Rough figures, taken from calculations and perturbed at random

4H-SiC, oxygen–boron defect pair (O(i)–B(C)); approximate HSE06; (+1/-1) charge transition level above the VBM: 2.18 eV
Cu2O in Pn-3m, Cu vacancy; approximate HSE06 (remark: the host may rearrange around v_Cu(0)); (0/-1) charge transition level above the VBM: 0.76 eV
alpha-quartz SiO2 in P3221, Mg on Si's site next to Sn on Si's site; approximate HSE06 (remark: the host may rearrange around Mg_Si–Sn_Si(+2); the host may rearrange around Mg_Si–Sn_Si(0)); (+2/0) charge transition level above the VBM: -0.04 eV
monoclinic ZrO2, lanthanum–hafnium defect pair (La(Zr)–Hf(Zr)); approximate HSE06 (remark: the host may rearrange around Hf_Zr–La_Zr(+1)); (+1/0) charge transition level above the VBM: 0.08 eV
h-BN in P63/mmc, C on B's site next to interstitial H; approximate HSE06; (+2/0) charge transition level above the VBM: 1.04 eV
monoclinic Ga2O3, gallium–sulfur defect pair (Ga(i)–S(O)); approximate HSE06 (remark: S_O–Ga_i(+7) may not be converged; S_O–Ga_i(+5) may not be converged); (+7/+5) charge transition level above the VBM: 0.47 eV
zincite (ZnO), tin–chlorine defect pair (Sn(Zn)–Cl(O)); approximate HSE06; (+3/+1) charge transition level above the VBM: 2.17 eV
rutile TiO2 in P42/mnm, F on O's site next to Nb on Ti's site; approximate HSE06 (remark: sensitive to the host's soft mode); (+1/0) charge transition level above the VBM: 3.48 eV
monoclinic ordered Hf0.5Zr0.5O2 in Pc, nitrogen–gallium defect pair (N(O)–Ga(Hf)), an ordered alloy; approximate HSE06 (remark: Ga_Hf–N_O(-4) can rearrange into a lower defect; some electrons of Ga_Hf–N_O(-4) may be the host's own; the host may rearrange around Ga_Hf–N_O(-4)); (-2/-4) charge transition level above the VBM: 5.07 eV
monoclinic HfO2, magnesium–indium defect pair (Mg(Hf)–In(Hf)); approximate HSE06 (remark: the host may rearrange around In_Hf–Mg_Hf(+1); the host may rearrange around In_Hf–Mg_Hf(0)); (+1/0) charge transition level above the VBM: 0.47 eV
α-quartz GeO2 in P3_121, yttrium–hafnium defect pair (Y(Ge)–Hf(Ge)); approximate HSE06 (remark: Hf_Ge–Y_Ge(0) is lower with its parts further apart; Hf_Ge–Y_Ge(-1) is lower with its parts further apart); (0/-1) charge transition level above the VBM: 2.11 eV
α-Al2O3, hafnium–fluorine defect pair (Hf(Al)–F(O)); approximate HSE06 (remark: some electrons of F_O–Hf_Al(-3) may be the host's own); (-2/-3) charge transition level above the VBM: 7.93 eV
tetragonal HfSiO4 in I4_1/amd, vacancy–titanium defect pair (V(Hf)–Ti(Hf)); approximate HSE06 (remark: Ti_Hf–v_Hf(-4) may not be converged); (-2/-4) charge transition level above the VBM: 1.85 eV
wurtzite AlN in P6_3mc, zirconium–silicon defect pair (Zr(Al)–Si(Al)); approximate HSE06 (remark: the host may rearrange around Si_Al–Zr_Al(-1); the host may rearrange around Si_Al–Zr_Al(-2)); (-1/-2) charge transition level above the VBM: 5.6 eV
CaF2 in Fm-3m, Y on Ca's site next to a vacancy of F; approximate HSE06; (+1/0) charge transition level above the VBM: 8.17 eV
bixbyite Y2O3, germanium–fluorine defect pair (Ge(Y)–F(O)); approximate HSE06; (+2/0) charge transition level above the VBM: 2.72 eV